Estimated by a model fitted to DFT

According to estimated r2SCAN+rVV10, Ba2Nb5O9(001) (P4/mmm) on ZnTe(110) (F-43m) (remark: this method failed a lab check: work of separation) has a work of separation per unit area of 0.68 J/m^2.